Estimates for ideal, clean interfaces

Pb(111) on PtCoO2(01−12) (delafossite structure) was studied in ML-estimated r2SCAN+rVV10 (remark: this method has passed no lab check, and failed one on pairs that react), where its ideal work of separation (W_sep) equals 1.32 J m⁻².
P63/mmc Pt2Si3(0001) on Pnma NiGe(101) was studied in ML-estimated r2SCAN+rVV10, where its separation work equals 2.56 J m⁻².